Estimates for ideal, clean interfaces

| crystal | functional | work of separation [J/m²] |
|---|---|---|
| cubic NbC(100) deposited on cubic LaH<sub>2</sub>(111) | surrogate r²SCAN+rVV10 | 1.58 |